CuLaBiO₄ (space group Imma) by ML-r2SCAN → hole effective mass 1.55 m0